Ca<sub>2</sub>Sn<sub>2</sub>As<sub>3</sub>P (100) surface (space group C2), from the bulk band edges by ML-r2SCAN+rVV10 → ionization potential (IP) 4.68 eV
CsGaFeHg<sub>2</sub>SbSe<sub>5</sub> (010) surface (space group P-1), from the bulk band edges by ML-r²SCAN → ionization potential (IP) 4.76 eV
Na2Zn(SO4)2·2H2O (space group P-1), (103) surface, from the bulk band edges by ML-r2SCAN+U → ionization potential (IP) 7.57 eV
K<sub>2</sub>Sc<sub>7</sub>Al<sub>7</sub>Pb<sub>3</sub>O<sub>25</sub> (-111) surface (space group P-1), from the bulk band edges by ML-HSE06 → ionization potential (IP) 6.34 eV